According to ML-r2SCAN meta-GGA, CsHSe2O6F2 in C2/c has a CBM effective mass of 0.9 m_e.
According to ML-r2SCAN meta-GGA, a (02-21) slab of Zn3Co2 in P-3m1 has a work function φ of 4.3 eV.